## scandium zinc titanium nitride (Sc₆Zn₂TiN) (P4/mmm, tetragonal)
ML-r2SCAN results
resistivity times mean free path along best axis: 29 ×10⁻¹⁶ Ω m²

## Ti3NIn (Cmcm)
ML-r2SCAN results
resistivity times mean free path along best axis: 10 ×10⁻¹⁶ Ω m²

## AlCrIr2 (Imm2)
ML-r2SCAN results
resistivity times mean free path along best axis: 14 ×10⁻¹⁶ Ω m²

## La-Ca-Ga compound LaCa₂Ga (Amm2, orthorhombic)
ML-r2SCAN results
resistivity times mean free path along best axis: 41 ×10⁻¹⁶ Ω m²

## chromium palladium boride (Cr₄Pd₃B₂) (C2/m, monoclinic)
ML-r2SCAN results
resistivity times mean free path along best axis: 20 ×10⁻¹⁶ Ω m²

## Li₃La₄Y₆AlAg₄ (P1, triclinic)
ML-r2SCAN results
resistivity times mean free path along best axis: 31 ×10⁻¹⁶ Ω m²

## bismuth iridium indium oxide (BiIrInO₆) (P4₂nm, tetragonal)
ML-r2SCAN results
resistivity times mean free path along best axis: 114 ×10⁻¹⁶ Ω m²

## Mn-Au-Ga compound MnAu₄Ga (P-1, triclinic)
ML-r2SCAN results
resistivity times mean free path along best axis: 14 ×10⁻¹⁶ Ω m²

## YCa5Ir (Cmcm)
ML-r2SCAN results
resistivity times mean free path along best axis: 26 ×10⁻¹⁶ Ω m²

## Hf2MgPd4P4 (Pm)
ML-r2SCAN results
resistivity times mean free path along best axis: 35 ×10⁻¹⁶ Ω m²

## hafnium nickel phosphide (HfNiP₂) (Pnma, orthorhombic)
ML-r2SCAN results
resistivity times mean free path along best axis: 17 ×10⁻¹⁶ Ω m²

## CaMg₈As₁₂Ir₁₀ (P-42m, tetragonal)
ML-r2SCAN results
resistivity times mean free path along best axis: 25 ×10⁻¹⁶ Ω m²

## La₂Rh₄GeAu₃ (P-4m2, tetragonal)
ML-r2SCAN results
resistivity times mean free path along best axis: 17 ×10⁻¹⁶ Ω m²

## MgRh2Al (P4/mmm)
ML-r2SCAN results
resistivity times mean free path along best axis: 11 ×10⁻¹⁶ Ω m²

## silver ruthenium germanide (Ag₂Ru₁₂Ge₇) (P-6, hexagonal)
ML-r2SCAN results
resistivity times mean free path along best axis: 12 ×10⁻¹⁶ Ω m²

## Gd4PuSe2S (Imma)
ML-r2SCAN+rVV10 results
resistivity times mean free path along best axis: 31 ×10⁻¹⁶ Ω m²